# Values estimated by a neural network (not first-principles results)

We ran ML-PBE0 on Ra₂LuNbO₆ (space group R3̄) and found that its formation energy is -3.2 eV/atom.
We ran ML-r2SCAN on a (111)-oriented Zr₄AsP₂ surface (space group Cmcm) and found that its surface energy is 1.5 J/m2.